All values below are estimates from a machine-learned model of what the named method would give, not calculations or measurements. Some random noise has been added.

If ML-predicted r2SCAN is used for an extra Zn atom between lattice sites at an interface site in the ScGe/Ge(111) stack (remark: an idealized interface), the resulting segregation energy (energy change on moving the dopant from inside the semiconductor to its most stable interface site) is -1.32 eV.
Within ML-predicted HSE06, the total complex binding energy (summed formation energies of the neutral constituents minus that of the neutral cluster) for the dopant-decorated vacancy NIn2V in Si comes to 5.7 eV.
In this work, the relaxed separation work (lower of the values for leaving the impurity on the film or on the substrate) for the Pt(111)-on-ZnO(11-20) (wurtzite structure) interface carrying 1.4e15 atoms/cm² of H (remark: not checked against measurements) at the ML-predicted r2SCAN level is about 1.4 J/m2.
Property: interface segregation energy; system: an extra W atom between lattice sites at the CuAl/Si(110) interface (remark: an idealized interface); ML-predicted r2SCAN value: -2.6 eV.
Property: neutral-pair binding energy; system: Al on the Sn sublattice in the first coordination shell of one Cl atom in place of a host O atom in rutile SnO2; ML-predicted HSE06 value: 3.43 eV.
ML-predicted HSE06 interstitial trapping energy (energy before capture minus energy after, neutral charge states throughout) for germanium containing Au at an interstitial site attached to a cluster of one Se substituted next to a vacancy: 3.96 eV.
For a system consisting of vanadium at an interstitial site placed at the Ta5B6-on-Si(110) interface (remark: an idealized interface), the ML-predicted r2SCAN segregation energy per atom (most stable interface position minus a position inside the semiconductor) is -1.33 eV.
The short answer is that the ML-predicted r2SCAN interfacial work of separation for a film of Au(111) on Ti-ended PbTiO3(100) (tetragonal perovskite structure) with 3.1 atoms/nm² of Si at the interface (remark: not checked against measurements) is about 0.91 J/m².
The ML-predicted HSE06 data give the neutral binding energy (referenced to the two isolated neutral defects, positive if pairing is favoured) for a pair of adjacent defects in ZnS comprising P occupying one Zn site and the Sr_Zn substitutional defect as about 1.12 eV.
For reference, the ML-predicted r2SCAN solute segregation energy (energy with the dopant at its preferred interface site less that with it in the semiconductor) for one F atom in an interstitial position at an interface site in the Rh2Ge (Co2Si type)/Si(001) stack (remark: an idealized interface) is about -1.6 eV.
